# Learned estimates of DFT results for possibly hypothetical materials (not simulated directly)

When melt-quenched amorphous Al₂O₃-SiO₂-MgO (29 mol% Al₂O₃ and 28.4 mol% MgO, balance SiO₂) is calculated with ML-DFT (r2SCAN) (remark: a learned potential made the glass), the energy of formation per atom is -3.01 eV per atom. When amorphous Si35Al30Ta24Y11 oxide is calculated with ML-DFT (r2SCAN) (remark: a learned potential made the glass), the energy of formation per atom is -3.07 eV per atom. We ran ML-r2SCAN+D3 on amorphous Ge25As10Se65 (remark: a learned potential made the glass) and found that its energy of formation per atom is -0.14 eV per atom. When amorphous Al55La25Ta17S3 oxide is calculated with ML-DFT (r2SCAN) (remark: a learned potential made the glass), the energy of formation per atom is -3.28 eV per atom. When amorphous As9Ge23S68 is calculated with ML-r2SCAN+D3 (remark: a learned potential made the glass), the energy of formation per atom is -0.20 eV per atom. We ran ML-DFT (r2SCAN) on amorphous Sb58Al40Y2 oxynitride with 40% N (remark: a learned potential made the glass) and found that its energy of formation per atom is -1.57 eV per atom. When amorphous As oxynitride with 23% N is calculated with ML-DFT (r2SCAN) (remark: a learned potential made the glass), the energy of formation per atom is -1.42 eV per atom. When amorphous Si74Mg26 oxide is calculated with ML-DFT (r2SCAN) (remark: a learned potential made the glass), the energy of formation per atom is -2.91 eV per atom. We ran ML-r2SCAN+D3 on melt-quenched amorphous As₆₅S₃₅ (remark: a learned potential made the glass) and found that its energy of formation per atom is 0.03 eV per atom. When melt-quenched amorphous Si₀.₈₂Hf₀.₁₈O₂ is calculated with ML-DFT (r2SCAN) (remark: a learned potential made the glass), the energy of formation per atom is -2.97 eV per atom. We ran ML-DFT (r2SCAN) on amorphous Al56Si44 oxynitride with 21% N (remark: a learned potential made the glass) and found that its energy of formation per atom is -2.57 eV per atom. When melt-quenched amorphous Al₀.₆₈Si₀.₃₂OxNy (N/(N+O) = 0.35) is calculated with ML-DFT (r2SCAN) (remark: a learned potential made the glass), the energy of formation per atom is -2.33 eV per atom. When amorphous Ta57S34Mg9 oxynitride with 6% N is calculated with ML-DFT (r2SCAN) (remark: a learned potential made the glass), the energy of formation per atom is -2.59 eV per atom. When amorphous As16Se63S21 is calculated with ML-r2SCAN+D3 (remark: a learned potential made the glass), the energy of formation per atom is 0.05 eV per atom. We ran ML-r2SCAN+D3 on melt-quenched amorphous Ge₂₉Sb₁₇Se₄₀Si₁₄ (remark: a learned potential made the glass) and found that its energy of formation per atom is -0.10 eV per atom. We ran ML-DFT (r2SCAN) on melt-quenched amorphous Al₂O₃/Ta₂O₅-doped SiO₂ (14.7 mol% Al₂O₃ and 2.9 mol% Ta₂O₅) (remark: a learned potential made the glass) and found that its energy of formation per atom is -2.95 eV per atom. We ran ML-DFT (r2SCAN) on melt-quenched amorphous Si₀.₈Sc₀.₂OxNy (N/(N+O) = 0.28) (remark: a learned potential made the glass) and found that its energy of formation per atom is -2.46 eV per atom. We ran ML-r2SCAN+D3 on melt-quenched amorphous As₂₄Ga₁₄Te₆₂ (remark: a learned potential made the glass) and found that its energy of formation per atom is -0.02 eV per atom. When amorphous Si78Ta14Ti8 oxide is calculated with ML-DFT (r2SCAN) (remark: a learned potential made the glass), the energy of formation per atom is -2.94 eV per atom. When melt-quenched amorphous As₁₈S₇Te₇₅ is calculated with ML-r2SCAN+D3 (remark: a learned potential made the glass), the energy of formation per atom is 0.11 eV per atom. When amorphous As11Ga5Se84 is calculated with ML-r2SCAN+D3 (remark: a learned potential made the glass), the energy of formation per atom is -0.01 eV per atom. We ran ML-r2SCAN+D3 on melt-quenched amorphous Ga₂₇S₂₂Sb₂₇Se₂₄ (remark: a learned potential made the glass) and found that its energy of formation per atom is -0.40 eV per atom. We ran ML-DFT (r2SCAN) on amorphous Si60Ti28Al12 oxide (remark: a learned potential made the glass) and found that its energy of formation per atom is -2.97 eV per atom. When amorphous Al47Si39Y14 oxide is calculated with ML-DFT (r2SCAN) (remark: a learned potential made the glass), the energy of formation per atom is -3.14 eV per atom. We ran ML-DFT (r2SCAN) on amorphous Sr81Si19 oxide (remark: a learned potential made the glass) and found that its energy of formation per atom is -3.02 eV per atom. We ran ML-r2SCAN+D3 on amorphous As57Ge21S19Se3 (remark: a learned potential made the glass) and found that its energy of formation per atom is 0.00 eV per atom. We ran ML-DFT (r2SCAN) on amorphous Si81Sr19 oxynitride with 14% N (remark: a learned potential made the glass) and found that its energy of formation per atom is -2.69 eV per atom. We ran ML-DFT (r2SCAN) on melt-quenched amorphous Si₀.₈₂Ti₀.₁₄Sc₀.₀₄O₁.₉₈ (remark: a learned potential made the glass) and found that its energy of formation per atom is -2.97 eV per atom. We ran ML-DFT (r2SCAN) on melt-quenched amorphous Al₀.₆₆Si₀.₃₄OxNy (N/(N+O) = 0.29) (remark: a learned potential made the glass) and found that its energy of formation per atom is -2.44 eV per atom. We ran ML-r2SCAN+D3 on melt-quenched amorphous Ge₃₂Se₃₀Si₁₈Te₂₀ (remark: a learned potential made the glass) and found that its energy of formation per atom is -0.06 eV per atom. When melt-quenched amorphous SiO₂-Y₂O₃-Sc₂O₃-Al₂O₃ (21.3 mol% Y₂O₃, 19.1 mol% Sc₂O₃ and 6.6 mol% Al₂O₃, balance SiO₂) is calculated with ML-DFT (r2SCAN) (remark: a learned potential made the glass), the energy of formation per atom is -3.40 eV per atom.